Q: What does ML-r²SCAN give for a Ru3Nb electrode on a-HfO2 (remark: a learned potential made the glass; this method failed a lab check)?
A: The effective work function is 4.17 eV.